Properties predicted by machine learning for known or invented materials:

[ML-r²SCAN+rVV10] barium silver nitride Ba2AgN (space group Fm-3m): vibrational free energy at 600 K = -239 meV/atom
[ML-r²SCAN+rVV10] indium tin selenide In2SnSe4 (space group Pnma): vibrational free energy at 600 K = -215 meV/atom
[ML-r²SCAN+rVV10] TlCuPSe3 (space group P21/c): vibrational free energy at 600 K = -214 meV/atom
[ML-r²SCAN+U] MnGeTeO6 (space group P312): vibrational free energy at 600 K = -23 meV/atom